## Pnma NiSi(111) on P63/mmc InSe(0001)
ML-r2SCAN+rVV10 results
remark: this method failed a lab check
W$_{sep}$: 0.71 J m-2